ML-HSE06 with spin–orbit coupling gives the In0.4375Ga0.5625Sb–In0.25Al0.75Sb heterointerface, strained to In0.25Al0.75As (001) (remark: this method failed a lab check) a conduction band discontinuity ΔEc (positive if higher in the second layer) of 0.12 eV.